Approximate values: calculated results with some random noise added.

For Ga in place of Ge or Si at the interface of Si0.5Ge0.5 on Si(001) (0.84×10¹⁴ per cm²) (remark: the alloy is an ordered stand-in), the approximate r2SCAN E(impurity at interface) − E(impurity in bulk Si) is about -0.13 eV.
In approximate HSE06, the metastable (2-/3-) thermodynamic transition level below the conduction band edge associated with an Al_Hf-Mg_Hf pair in ferroelectric orthorhombic hafnia is about 4.47 eV.
Q: What is the approximate r2SCAN ΔE relative to the closest pair (lowest found, q = 0, d = 3.4 Å) for a Ge_Ga-N_O pair in β-gallium(III) oxide? A: 0.3 eV.
We report the approximate r2SCAN activation barrier for migration along the (0 1 0) plane (upper bound) for Pt_i migration in HZO (#7, ordered ferroelectric, net charge 0) as 1.21 eV.
